ML-DFT-r2SCAN gives KSrBO3 in P2_13, No. 198 (at a temperature of 300 K) a lattice component of thermal diffusivity of 0.6 mm²/s.